{"compound": "amorphous SiO2/HfO2 with a mixed-oxide dipole layer (75% Be, 25% Ga)", "method": "ML-r2SCAN", "remark": "a learned potential made the glass; this method failed a lab check; the HfO2 is largely crystalline", "threshold shift [V]": 0.136}
{"compound": "amorphous SiO2/HfO2 with a mixed-oxide dipole layer (50% Ho, 50% Zr)", "method": "ML-r2SCAN", "remark": "a learned potential made the glass; this method failed a lab check; the HfO2 is largely crystalline", "threshold shift [V]": -0.209}